Compound, Symmetry, Method, Remark, Result
Ba2AgN, "R-3m, #166", ML-r2SCAN+rVV10, -, conduction-band effective mass along c 0.38 m0
BAs(110) (zinc blende structure)–Ni(001) interface, -, ML-r2SCAN+rVV10, this method failed a lab check, work of adhesion (capped at twice the metal surface energy) 3.03 J/m2
Rb3CuBr5, "I422, #97", ML-r2SCAN+U+rVV10, -, estimated Eg (direct) 0.76 eV
RaCr2VO6, "Cmcm, #63", ML-r2SCAN+U, -, minimum lattice thermal conductivity κ_min 1.09 W/(m·K)